Estimates for ideal, clean interfaces

compound & method & remark & interfacial work of separation [J/m²] \\
\hline
Fm-3m PaAs(100) on P-4m2 AlGaAs2(001) [zincblende (100)] & ML-estimated r2SCAN+rVV10 & this method failed a lab check: work of separation & 1.63 \\
film of Cu$_{3}$Sn (001) on KInTe$_{2}$ (110) & ML-estimated r2SCAN+rVV10 & this method failed a lab check: work of separation & 0.85 \\
film of SnSe (100) [Pnma] on ZnSe (110) & ML-estimated r2SCAN+rVV10 & - & 0.31 \\
Pnma LaInO3(110) on Fd-3m Mg2GeO4(111) & ML-estimated r2SCAN+rVV10 & - & 2.8 \\